## monoclinic Ca6SmH4I4N5 (No. 3), vanadium-on-I substitution
an ML model of the study of a defect (r2SCAN, against HSE06's band edges) results
remark: further charges may be stable
defect formation energy E_f (EF at midgap, most favorable chemical potentials): 4.17 eV